| compound | space group | case | functional | remark | result |
|---|---|---|---|---|---|
| Y5Au4Se(010) | #71 | - | ML-r2SCAN+rVV10 | - | electron work function 3.31 eV |
| Mg6GeSe4S6 | #205 | - | ML-r2SCAN+rVV10 | - | mh* 1.74 mₑ |
| AgGaSi3As2 | R3m | - | ML-DFT (r2SCAN) | - | predicted band gap 0.04 eV |
| In4Al3Ga | #25 | - | ML-DFT (r2SCAN) | - | modulus of rigidity 13.4 GPa |
| Pb4YBi2AlO12 | #2 | - | ML-r2SCAN+rVV10 | - | formation energy from the elements -1.81 eV per atom |
| Al0.4375Ga0.5625Sb/Al0.0625Ga0.9375Sb on InP(001) | - | - | ML-HSE06+SOC | this method failed a lab check | ΔEv (Al0.4375Ga0.5625Sb relative to Al0.0625Ga0.9375Sb) -0.16 eV |
| Ta3Zn/HfSiO4 interface, with 2 interfacial O atoms per nm² | - | - | ML-DFT (r2SCAN) | a learned potential made the glass | unrelaxed work of adhesion 1.75 J m-2 |
| PtBi in contact with GaAs(110) | - | - | ML-DFT (r2SCAN) | - | interfacial energy 0.59 J m-2 |
| a-(HfO2)0.453(SiO2)0.384(Al2O3)0.163 | - | - | ML-r2SCAN+rVV10 | a learned potential made the glass | E 112 GPa |
| Nb6CoIr2Se4S14 | #10 | - | ML-hybrid DFT (HSE06) | - | predicted band gap 0.00 eV |
| amorphous Si96Sc4 oxynitride with 13% N | - | - | ML-DFT (r2SCAN) | a learned potential made the glass | predicted E_gap (incl. tail states) 3.82 eV |
| ordoñezite (ZnSb2O6) | - | fluorine dopant on an oxygen site (FO), in the growth limit that most favours this defect | ML-r2SCAN with HSE06 band edges | further charges may be stable | defect formation energy E^f for a mid-gap Fermi level -0.76 eV |